ML-HSE06+SOC predicts that ZnxCd1−xSe (x = 0.3125)/In0.1875Al0.8125As0.5625Sb0.4375, (001) orientation, at the in-plane lattice constant of GaSb (remark: this method failed a lab check) has a band offset VBM(first layer) − VBM(second layer) of -0.88 eV. ML-r²SCAN predicts that amorphous Ag70Y30 oxynitride with 40% N (remark: a learned potential made the glass) has a total dielectric constant (electronic + ionic) of 19.8. an ML model of a dielectric-dependent hybrid+SOC predicts that BaHf0.75Ti0.25O3/SrHfO3 on CaSnO3(001) (remark: this method failed a lab check) has a band offset VBM(first layer) − VBM(second layer) of 0.21 eV. ML-r2SCAN with HSE06's shift gives a-ZrO2-Ta2O5-La2O3 (20.1 mol% Ta2O5 and 18.8 mol% La2O3, balance ZrO2) (remark: a learned potential made the glass; this method failed a lab check) a predicted Tauc-plot optical bandgap of 5.02 eV. an ML model of the study of adsorption in HSE06 (starting from r2SCAN+rVV10's structures) gives Ho2VCdFe3Pd9(11-20) (#160) a S adsorption energy (HSE06) of -2.45 eV. ML-r²SCAN predicts that Nb3OSi8 (#55) has a modulus of elasticity in shear of 125 GPa. ML-r²SCAN gives Fe2O(NO3)4 (#43) an effective mass (holes) of 18.0 mₑ. ML-r2SCAN+rVV10 predicts that a-Mg33As31Se27S9 (remark: a learned potential made the glass) has an energy of formation ΔEf of -0.79 eV per atom. ML-r²SCAN gives CrW on amorphous HfO2 (remark: a learned potential made the glass) an ideal work of separation with unrelaxed surfaces of 3.01 J/m^2. ML-RPBE gives Cr2RuS5(11-1) (#9) an energy of adsorption of CO (GGA-RPBE) of -1.31 eV. ML-r²SCAN predicts that a-Si0.61Sc0.39O0.9N0.6 (remark: a learned potential made the glass) has a per-atom formation energy of -2.40 eV per atom. ML-r2SCAN+rVV10 predicts that KWN2 (I-42d) has a predicted Eg of 0.00 eV.